Estimated by a model fitted to DFT

Calculations on a Se atom occupying an O lattice site adjacent to an O self-interstitial in monoclinic HfO2 (space group P2_1/c, monoclinic) with ML-hybrid DFT (HSE06) (remark: shallow levels aren't counted) yield a transition level above valence band (+6/+4) of 0.26 eV.
Calculations on a Nb atom occupying an Al lattice site adjacent to an O atom occupying a N lattice site in wurtzite AlN with surrogate hybrid DFT (HSE06) yield a binding energy (positive if they attract) (between neutral defects) of 1.32 eV.
With ML-estimated hybrid DFT (HSE06), we obtain for interstitial Cl adjacent to interstitial F in monoclinic Ga2O3 a binding energy (positive if they attract) (Fermi level at the conduction band's bottom) of 0.28 eV.
Calculations on the C–vacancy pair moving on the O sublattice in zircon-type O4SiZr (q=-2) with ML-DFT (r2SCAN) yield a migration barrier of 3.87 eV.
With ML-estimated hybrid DFT (HSE06), we obtain for a Be atom occupying a Si lattice site adjacent to interstitial Cu in hafnon (HfO4Si) a binding energy (positive if they attract) (between neutral defects) of 8.55 eV.
With ML-hybrid DFT (HSE06), we obtain for a Mn atom occupying a La lattice site adjacent to a Zr atom occupying a La lattice site in hexagonal La2O3 (space group P-3m1, trigonal) a binding energy (positive if they attract) (between neutral defects) of 2.66 eV.
Calculations on Fe diffusing interstitially in tetragonal OSn (q=+1) with estimated hybrid DFT (HSE06) yield a migration barrier of 0.47 eV.
With estimated hybrid DFT (HSE06), we obtain for a Si atom occupying an Al lattice site adjacent to a Si atom occupying an Al lattice site in α-Al2O3 (space group R-3c, rhombohedral) a binding energy (positive if they attract) (between neutral defects) of 2.34 eV.